# A fitted model's guesses

niobium carbide (100)/ML molybdenum diselenide by ML-r2SCAN+rVV10 => unrelaxed work of separation W_sep 0.67 J/m2
PtTe/ML antimony telluride by ML-r2SCAN+rVV10 => unrelaxed work of separation W_sep 0.34 J/m2
nickel(111)/ML platinum disulfide by ML-r2SCAN+rVV10 => unrelaxed work of separation W_sep 1.77 J/m2
monolayer SnSe on Pt(110) by ML-r2SCAN+rVV10 => unrelaxed work of separation W_sep 3.30 J/m2
monolayer MoS2 on Sb(01-12) by ML-r2SCAN+rVV10 => unrelaxed work of separation W_sep 0.36 J/m2
molybdenum disilicide (110)/ML gallium telluride by ML-r2SCAN+rVV10 => unrelaxed work of separation W_sep 0.81 J/m2
Ta2Se/ML bismuth selenide by ML-r2SCAN+rVV10 => unrelaxed work of separation W_sep 0.33 J/m2
monolayer GaS on Pd(111) by ML-r2SCAN+rVV10 => unrelaxed work of separation W_sep 1.16 J/m2
tantalum diselenide/ML phosphorene by ML-r2SCAN+rVV10 => unrelaxed work of separation W_sep 0.30 J/m2
molybdenum disilicide (110)/ML zirconium trisulfide by ML-r2SCAN+rVV10 => unrelaxed work of separation W_sep 1.48 J/m2
monolayer GeSe on Nb(110) by ML-r2SCAN+rVV10 => unrelaxed work of separation W_sep 4.53 J/m2
Nb2CS2/ML molybdenum ditelluride by ML-r2SCAN+rVV10 => unrelaxed work of separation W_sep 0.36 J/m2